Surrogate-model predictions

Calculations on a complex of Br incorporated on the N sublattice and As incorporated on the B sublattice (BrN–AsB) in h-BN (P63/mmc, no. 194) with ML-estimated HSE06 yield a complex binding energy (Fermi level at the conduction band minimum, positive if bound) of 2.75 eV.
With ML-predicted HSE06, we obtain for a complex of Cu at an interstitial site and Si incorporated on the In sublattice (Cu(i)–Si(In)) in bixbyite In2O3 (Ia-3, no. 206) a complex binding energy (Si(In)^{+} + Cu(i)^{+} -> (Si(In)-Cu(i))^{2+}, positive if bound) of 0.36 eV.
With surrogate HSE06, we obtain for a complex of O incorporated on the C sublattice and Ag incorporated on the Si sublattice (OC–AgSi) in 4H-SiC a complex binding energy (Ag(Si)^{2-} + O(C)^{2+} -> (Ag(Si)-O(C))^{0}, positive if bound) of 3.67 eV.
Calculations on a complex of vanadium at an interstitial site and C incorporated on the O sublattice in β-Ga2O3 with ML-HSE06 yield a complex binding energy (C(O)^{-} + vanadium(i)^{+} -> (C(O)-vanadium(i))^{0}, positive if bound) of 1.91 eV.